Machine-learning estimates, not calculations

{"formula": "wurtzite GaN", "sg": "P63mc", "case": "Hf on Ga's site next to Re on Ga's site", "xc": "estimated HSE06 hybrid DFT", "pair binding energy for neutral defects (positive if bound) [eV]": 0.98}
{"formula": "theta-Al2O3", "sg": "C2/m", "case": "In on Al's site next to interstitial H", "xc": "surrogate HSE06 hybrid DFT", "pair binding energy for E_F at midgap (positive if bound) [eV]": 0.08}
{"formula": "4H-SiC", "sg": "P6_3mc", "case": "pair made of a substitutional boron impurity at the silicon site and interstitial vanadium", "xc": "surrogate HSE06 hybrid DFT", "pair binding energy for (B_Si–vanadium_i)^0 from B_Si^- + vanadium_i^+ (positive if bound) [eV]": 1.81}
{"formula": "monoclinic HfO2", "sg": "P2_1/c", "case": "indium–yttrium defect pair (In_Hf–Y_Hf)", "xc": "ML-estimated HSE06 hybrid DFT", "pair binding energy for (In_Hf–Y_Hf)^2- from In_Hf^- + Y_Hf^- (positive if bound) [eV]": -0.15}
{"formula": "bixbyite In2O3", "sg": "Ia-3", "case": "lanthanum–zirconium defect pair (La_In–Zr_In)", "xc": "ML-predicted HSE06 hybrid DFT", "pair binding energy for (La_In–Zr_In)^+ from La_In^0 + Zr_In^+ (positive if bound) [eV]": 0.12}
{"formula": "monoclinic ZrO2", "sg": "P21/c", "case": "Ta on Zr's site next to interstitial Na", "xc": "ML-HSE06 hybrid DFT", "pair binding energy for (Ta_Zr–Na_i)^+ from Ta_Zr^0 + Na_i^+ (positive if bound) [eV]": 0.15}
{"formula": "GaAs", "case": "barium–beryllium defect pair (Ba_Ga–Be_Ga)", "xc": "ML-predicted HSE06 hybrid DFT", "pair binding energy for (Ba_Ga–Be_Ga)^+ from Ba_Ga^+ + Be_Ga^- + h⁺ (positive if bound) [eV]": 0.71}
{"formula": "Si", "case": "sulfur–iron defect pair (S_Si–Fe_i)", "xc": "surrogate HSE06 hybrid DFT", "pair binding energy for E_F at the CBM (positive if bound) [eV]": 0.96}
{"formula": "monoclinic ordered Hf0.5Zr0.5O2", "sg": "Pc", "case": "lanthanum–cobalt defect pair (La_Hf–Co_i), alloy with ordered site occupancy", "xc": "surrogate HSE06 hybrid DFT", "pair binding energy for (La_Hf–Co_i)^0 from La_Hf^- + Co_i^+ (positive if bound) [eV]": 0.39}